Machine-learning estimates, not calculations

crystal  theory  remark  W_sep [J m-2]
Ti(0001)/Cu2CdSiTe4(001) interface  surrogate r2SCAN+rVV10  this method failed a lab check: work of separation  2.48
P-3m1 Nd2O2S(0001) on P63/mmc WSe2(0001)  surrogate r2SCAN+rVV10  -  0.33
anti-rutile-type Ti2N(101)–La(001) interface  surrogate r2SCAN+rVV10  this method has passed no lab check, and failed one on pairs that react  2.45
HfN(100)/W2C(010) interface  surrogate r2SCAN+rVV10  -  3.54
I4/mcm Cr5B3(112) on Fm-3m BaF2(111)  surrogate r2SCAN+rVV10  this method failed a lab check: work of separation  1.01
body-centered cubic W(100)/rhombohedral CuAlO2(01-12) interface  surrogate r2SCAN+rVV10  this method failed a lab check: work of separation  2.23
YRh2(111)/NaScO2(0001) interface  surrogate r2SCAN+rVV10  this method failed a lab check: work of separation  2.09
NaLuS2(10-14)/cubic PbTiO3(100) interface  surrogate r2SCAN+rVV10  -  1.65